Ca3CrSn2O8 in C2/c, (20-1) surface by ML-DFT-r2SCAN => ionization potential 2.94 eV
K$_3$AsS$_3$ (potassium thioarsenite) in P2$_1$/m, (001) surface plane by ML-r2SCAN+rVV10 => ionization potential 4.06 eV
C$_{19}$H$_{38}$O$_7$ (10$\bar{1}$) surface in P1 by ML-DFT-r2SCAN => ionization potential 5.29 eV
VNiNaO$_4$ (001) surface in Imma by ML-DFT-r2SCAN => ionization potential 6.25 eV
Mn$_6$Sr$_2$O$_{13}$ (20$\bar{1}$) surface in C2/m by ML-DFT-r2SCAN => ionization potential 4.39 eV
Pt$_2$SrBaO$_6$ (11$\bar{2}$0) surface in P3m1 by ML-DFT-r2SCAN => ionization potential 4.80 eV
Ba$_2$Ge$_3$O$_8$ (100) surface in C2/m by ML-DFT-r2SCAN => ionization potential 2.50 eV
Ti$_4$FeBeO$_{10}$ (100) surface in Amm2 by ML-DFT-r2SCAN => ionization potential 4.19 eV
Mg3Fe2Ge2B4O16 in P21/c, (10-2) surface by ML-DFT-r2SCAN => ionization potential 6.52 eV
AgMg$_2$AsTe$_4$ (111) surface in Fddd by ML-r2SCAN+rVV10 => ionization potential 4.94 eV
Mn$_{15}$O$_{20}$Br$_6$ (320) surface in Fm$\bar{3}$m by ML-DFT-PBEsol => ionization potential 5.51 eV
CdPbSrO$_2$Cl$_2$ (010) surface in Cm by ML-r2SCAN+rVV10 => ionization potential 5.75 eV